Estimates for ideal, clean interfaces

InN(0001)B grown on Sb2Te2Se(0001) was studied in surrogate r2SCAN+rVV10, where its ideal work of separation (W_sep) equals 0.54 J/m².
Pm-3m ScRh3(110) on I4/mmm BaO2(001) was studied in surrogate r2SCAN+rVV10 (remark: this method failed a lab check: work of separation), where its ideal work of separation (W_sep) equals 3.16 J/m².
Within surrogate r2SCAN+rVV10, Hf5Ge3(10-10) grown on TaNi2(001) is found to have an ideal work of separation (W_sep) of 4.63 J/m².
Ti5Si3(10-10) grown on WC(10-10) was studied in surrogate r2SCAN+rVV10, where its ideal work of separation (W_sep) equals 5.14 J/m².
Within surrogate r2SCAN+rVV10, SrNbO3(101) grown on GeSe(001) (remark: this method failed a lab check: work of separation) is found to have an ideal work of separation (W_sep) of 0.85 J/m².
BaNbO3(100) grown on CuSe2(010) was studied in surrogate r2SCAN+rVV10, where its ideal work of separation (W_sep) equals 1.4 J/m².
Within surrogate r2SCAN+rVV10, Ba2ZnBi2(010) grown on InTaO4(010) is found to have an ideal work of separation (W_sep) of 1.43 J/m².
TmIn3(111) grown on Er(10-11) was studied in surrogate r2SCAN+rVV10, where its ideal work of separation (W_sep) equals 2.33 J/m².
P4/nmm TmOI(001) on Amm2 BaTiO3(010) was studied in surrogate r2SCAN+rVV10, where its ideal work of separation (W_sep) equals 0.3 J/m².
P4/mmm CuAu(110) on F-43m ThNiSn(110) was studied in surrogate r2SCAN+rVV10 (remark: this method failed a lab check: work of separation), where its ideal work of separation (W_sep) equals 2.57 J/m².
Within surrogate r2SCAN+rVV10, the Pt(111)–Ni2Si(210) (Co2Si structure) interface (remark: this method has passed no lab check, and failed one on pairs that react) is found to have a separation work of 4.21 J/m².
Within surrogate r2SCAN+rVV10, BaTe(100) grown on Sr3BiN(110) is found to have an ideal work of separation (W_sep) of 0.46 J/m².
CuAu3(111) grown on ThSe(100) was studied in surrogate r2SCAN+rVV10, where its ideal work of separation (W_sep) equals 2.08 J/m².
V3Sb(111) grown on NbP(101) was studied in surrogate r2SCAN+rVV10, where its ideal work of separation (W_sep) equals 4.09 J/m².
ZrIr3(111) grown on ThTe(111) was studied in surrogate r2SCAN+rVV10, where its ideal work of separation (W_sep) equals 3.92 J/m².
Sr(10-10) grown on Dy(10-10) was studied in surrogate r2SCAN+rVV10, where its ideal work of separation (W_sep) equals 1.17 J/m².
Zr5Si3(10-10) grown on YIr2(100) was studied in surrogate r2SCAN+rVV10, where its ideal work of separation (W_sep) equals 4.19 J/m².
Within surrogate r2SCAN+rVV10, HfMo2(110) grown on Ca(100) is found to have an ideal work of separation (W_sep) of 2.12 J/m².
Within surrogate r2SCAN+rVV10, NiGe(101) grown on Cu2CdGeSe4(001) (remark: this method failed a lab check: work of separation) is found to have an ideal work of separation (W_sep) of 1.17 J/m².
β-Co(111) grown on Sb2Te2Se(0001) was studied in surrogate r2SCAN+rVV10 (remark: this method failed a lab check: work of separation), where its ideal work of separation (W_sep) equals 1.14 J/m².
Within surrogate r2SCAN+rVV10, Dy(0001) grown on ScGe(010) is found to have an ideal work of separation (W_sep) of 2.08 J/m².
SrGa4(101) grown on V(110) was studied in surrogate r2SCAN+rVV10, where its ideal work of separation (W_sep) equals 3.21 J/m².
WC(10-10) grown on RbTbSe2(0001) was studied in surrogate r2SCAN+rVV10 (remark: this method failed a lab check: work of separation), where its ideal work of separation (W_sep) equals 0.45 J/m².
NdGa2(0001) grown on Ag2GeS3(100) was studied in surrogate r2SCAN+rVV10 (remark: this method failed a lab check: work of separation), where its ideal work of separation (W_sep) equals 2.61 J/m².
Within surrogate r2SCAN+rVV10, BeSe(110) grown on TeO3(01-12) is found to have an ideal work of separation (W_sep) of 1.76 J/m².
Within surrogate r2SCAN+rVV10, Ti(0001) grown on BaAg5(0001) is found to have an ideal work of separation (W_sep) of 3.07 J/m².
Within surrogate r2SCAN+rVV10, P4/mmm FePt(100) on Fm-3m SrF2(110) (remark: this method failed a lab check: work of separation) is found to have an ideal work of separation (W_sep) of 0.66 J/m².
Within surrogate r2SCAN+rVV10, Fd-3m YNi2(111) on Fd-3m LuRh2(111) is found to have an ideal work of separation (W_sep) of 4.83 J/m².
RuB2(001) grown on Ni(100) was studied in surrogate r2SCAN+rVV10, where its ideal work of separation (W_sep) equals 3.66 J/m².
Within surrogate r2SCAN+rVV10, C2/c Cu6Sn5(001) on Pm-3m TbZn(100) is found to have an ideal work of separation (W_sep) of 2.76 J/m².
R-3m Bi(0001) on Fm-3m CaF2(111) was studied in surrogate r2SCAN+rVV10 (remark: this method failed a lab check: work of separation), where its ideal work of separation (W_sep) equals 0.24 J/m².
Pt(111) grown on Ca3PN(100) was studied in surrogate r2SCAN+rVV10 (remark: this method failed a lab check: work of separation), where its ideal work of separation (W_sep) equals 2.39 J/m².